Surrogate-model predictions for real and hypothetical materials (not first-principles results):

| formula | space group | theory | me* [mₑ] |
|---|---|---|---|
| BaHgMoF7 (barium mercury molybdenum fluoride) | C2/m | ML-r²SCAN+U | 0.80 |
| Ag2SiTe3 | P21/c | ML-r²SCAN+rVV10 | 0.46 |
| LaPu2O6 (lanthanum plutonium oxide) | Cm | ML-r²SCAN+U | 6.6 |
| C8H10N4OS2 | P21 | ML-r²SCAN+rVV10 | 5.9 |
| PtCrSbO6 | P21 | ML-r²SCAN+U | 1.15 |
| C18H16Ge | Pc | ML-r²SCAN+rVV10 | 4.2 |
| K2NpF8 | I4/mmm | ML-DFT (r2SCAN) | 22.8 |
| ordered Sr1.2Ca0.8TeBr2 | P-3m1 | ML-r²SCAN+rVV10 | 0.61 |
| sodium triniobate | Pmmn | ML-DFT (r2SCAN) | 1.10 |
| Rb4Mn6O12(TeO6)(TeO3)2 | R-3c | ML-DFT (r2SCAN) | 6.7 |
| Ca5Np2U3Nb5O25 | P-1 | ML-r²SCAN+U | 4.5 |
| Rb3Cd2SnF9 (rubidium cadmium tin fluoride) | P-3m1 | ML-DFT (r2SCAN) | 0.63 |
| Ba6DyLuTi4O18 | Pm | ML-DFT (r2SCAN) | 2.23 |
| Cs2NaScF6 | Fm-3m | ML-r²SCAN+rVV10 | 16.6 |
| ordered Cd0.8Mg0.2Te0.2Se0.8 | I-4 | ML-r²SCAN+rVV10 | 0.130 |
| BeHgP8 (beryllium mercury phosphide) | R-3c | ML-DFT (r2SCAN) | 0.50 |
| C6H4N2S7 | P21 | ML-r²SCAN+rVV10 | 4.3 |
| SrCdNi4Se2O12 | R3 | ML-r²SCAN+U | 0.41 |
| YNbRh2Sb2 (yttrium niobium rhodium antimonide) | Pmn21 | ML-DFT (r2SCAN) | 0.85 |
| RbPrCd16Te5S15 | R-3 | ML-r²SCAN+rVV10 | 0.29 |
| AlVSbO6 | I4122 | ML-r²SCAN+U | 6.2 |
| TaNbIr2Ge2 | Pm | ML-DFT (r2SCAN) | 0.30 |
| Ca2LaSbO6 | R-3 | ML-DFT (r2SCAN) | 0.62 |
| SnBiO2Cl | Cmcm | ML-r²SCAN+rVV10 | 0.40 |